Output of a DFT surrogate for possibly hypothetical materials.

ML-r2SCAN predicts that Cu<sub>2</sub>In<sub>2</sub>Te<sub>3</sub>S (No. 5) has a shear elastic modulus of 23.1 GPa.
ML-r2SCAN predicts that CaFeAlSi2 (P3m1) has a shear elastic modulus of 44.4 GPa.
ML-r2SCAN gives Ta<sub>3</sub>VSe<sub>6</sub> (tantalum vanadium selenide) (No. 182) a shear elastic modulus of 64 GPa.
ML-r2SCAN+rVV10 gives Ba<sub>20</sub>B<sub>24</sub>Ir<sub>21</sub>Pt<sub>3</sub> (No. 47) a shear elastic modulus of 33.6 GPa.